{"compound": "NiSi₂(111) grown on SrHfO₃(010)", "method": "ML-r²SCAN+rVV10", "remark": "this method failed a lab check", "work of separation [J/m²]": 1.41}
{"compound": "WSrO₄", "space_group": "P4/nbm", "system": "rhodium dopant on a tungsten site, in the growth regime where the defect forms most readily", "method": "ML-r²SCAN with HSE06 band edges", "remark": "further charges may be stable", "formation energy with Fermi level in mid gap [eV]": 2.41}
{"compound": "SrSnO3/LaScO3 on KTaO3(001)", "method": "an ML model of a dielectric-dependent hybrid + SOC", "remark": "this method failed a lab check", "hole barrier from the first layer into the second [eV]": -0.77}
{"compound": "Ta₅Ge₃(110) deposited on trigonal SiO₂(01-11), fit 2", "method": "ML-r²SCAN+rVV10 with HSE06 band edges", "remark": "this method failed a lab check", "electron barrier [eV]": 3.03}
{"compound": "melt-quenched amorphous CoTiTa (atomic ratio Co:Ti:Ta = 72:15:13)", "method": "ML-r2SCAN", "remark": "a learned potential made the glass; the modulus is about 15% above a fully relaxed glass's", "Young's modulus [GPa]": 155}
{"compound": "interface between HfPd₃ and H-terminated diamond(001)", "method": "ML-r²SCAN with HSE06 band edges", "remark": "this method failed a lab check", "electron barrier [eV]": 4.74}
{"compound": "La₅Sc₁₁O₂₄", "space_group": "C2", "method": "ML-HSE06", "electronic permittivity": 4.07}
{"compound": "Ge₂Se₂Te₅", "space_group": "P-3m1", "method": "ML-r²SCAN+rVV10", "shear modulus [GPa]": 21.2}
{"compound": "interface between ReB₂ and AlN(10-10)", "method": "ML-r2SCAN", "interface energy [J/m²]": 3.69}
{"compound": "In₂Ag₂Ba (001) surface", "space_group": "Pnma", "method": "ML-r2SCAN", "work function [eV]": 2.91}
{"compound": "Bi₂MnGd", "space_group": "P4/nmm", "method": "ML-r2SCAN", "shear modulus [GPa]": 30.0}
{"compound": "TiGa₂Ba₂O₇", "space_group": "P2₁", "method": "ML-HSE06", "electronic permittivity": 3.25}
{"compound": "glassy SiCN:H (11 at.% Si, 11 at.% C, 18 at.% N and 60 at.% H, 1.943 g/cm3)", "method": "ML-r²SCAN+rVV10", "remark": "a learned potential made the glass", "Young's modulus [GPa]": 75}
{"compound": "ZnS0.4375Se0.5625/In0.0625Al0.75Ga0.1875As0.3125P0.6875 on In0.1875Ga0.8125P(001)", "method": "ML-HSE06 + SOC", "remark": "this method failed a lab check", "hole barrier from the first layer into the second [eV]": -0.47}
{"compound": "melt-quenched amorphous MgNb (atomic ratio Mg:Nb = 69:31)", "method": "ML-r2SCAN", "remark": "a learned potential made the glass; the modulus is about 15% above a fully relaxed glass's", "Young's modulus [GPa]": 59}
{"compound": "Bi2CdSe4", "space_group": "R-3m", "system": "(11-23) surface", "method": "ML-r2SCAN", "ionization potential [eV]": 5.31}
{"compound": "CdTaLi₃Rb₆O₈", "space_group": "I-42m", "method": "ML-DD-RSH-CAM with spin-orbit coupling", "estimated band gap [eV]": 6.12}
{"compound": "glassy In–Ga–Si–Zn–O (21 at.% In, 7.1 at.% Ga, 6.7 at.% Si, 4.8 at.% Zn and 60.4 at.% O)", "method": "ML-r²SCAN+rVV10", "remark": "a learned potential made the glass", "formation energy [eV/atom]": -2.03}
{"compound": "GeO₂", "space_group": "Pbcn", "system": "antimony dopant on a germanium site", "method": "ML-HSE06", "remark": "further charges may be stable", "transition level above valence band (+1/0) [eV]": 4.02}
{"compound": "film of Na(110) on rock salt-type LiF(110)", "method": "ML-r²SCAN+rVV10 with HSE06 band edges", "electron barrier [eV]": 4.33}
{"compound": "interface between Mo₃Si and diamond(111)", "method": "ML-r2SCAN", "interface energy [J/m²]": 3.69}
{"compound": "glassy SiBC:H (14 at.% Si, 35 at.% B, 20 at.% C and 31 at.% H, 1.914 g/cm3)", "method": "ML-r2SCAN", "remark": "a learned potential made the glass", "static dielectric constant": 8.6}
{"compound": "amorphous SiO₂/HfO₂ interface modified by a layer of germanium oxide", "method": "ML-r2SCAN", "remark": "a learned potential made the glass; this method failed a lab check; the HfO2 is largely crystalline", "threshold shift [V]": -0.060}
{"compound": "PdTe2 on AlN(10-10)", "method": "ML-r2SCAN", "interface energy [J/m²]": 2.05}
{"compound": "SbBrF₂", "space_group": "I4mm", "method": "ML-r²SCAN+D4", "energy of formation [eV per atom]": -1.83}
{"compound": "a-Si₀.₈Ga₀.₂O₁.₉/Si heterojunction", "method": "ML-r²SCAN with hybrid band edges", "remark": "a learned potential made the glass; this method failed a lab check", "electron barrier [eV]": 2.13}
{"compound": "ordered Ba₀.₅Ca₀.₅Po", "space_group": "R-3m", "method": "ML-r²SCAN+rVV10", "mean electron mass [electron masses]": 0.37}
{"compound": "SrSiN₂", "space_group": "P2/c", "system": "temperature: 300", "method": "ML-r2SCAN", "mean lattice thermal conductivity with one isotope of each element at 300 K by the Boltzmann equation in r2SCAN [W/(m K)]": 4.9}
{"compound": "Tl₃Pu₅Y₄K₇Se₉S₁₂", "space_group": "Cmcm", "method": "ML-r²SCAN+rVV10", "estimated band gap [eV]": 0.00}
{"compound": "monolayer PtSe₂ on a Sn(101) electrode", "method": "ML-r²SCAN+rVV10", "unrelaxed work of separation [J/m²]": 0.48}
{"compound": "IrCuCo₂Mn₄", "space_group": "P-6m2", "method": "ML-r2SCAN", "shear modulus [GPa]": 76}
{"compound": "Ag₂CeS₃", "space_group": "Cmmm", "system": "paired Ce-on-Ag and Ag-on-Ce antisites, charge: 0", "method": "ML-r²SCAN+rVV10", "energy to exchange two nearby atoms [eV]": 1.33}